Surrogate-model predictions

Calculations on hexagonal NbN(10-10) on an orthorhombic PtGe2(101) substrate with surrogate r2SCAN+rVV10 yield a work of separation of 1.53 J/m².
Calculations on hexagonal Ti(10-10) on a chalcopyrite-type CuPN2(101) substrate with surrogate r2SCAN+rVV10 (remark: this method failed a lab check: work of separation) yield a work of separation of 4.68 J/m².
Calculations on orthorhombic ScGe(010) on a tetragonal Cu2CdSnS4(001) substrate with surrogate r2SCAN+rVV10 (remark: this method failed a lab check: work of separation) yield a work of separation of 1.53 J/m².
With surrogate r2SCAN+rVV10, we obtain for P63/mmc BaAgSb(10-10) on P-3m1 Ac2O3(01-11) a work of separation of 0.38 J/m².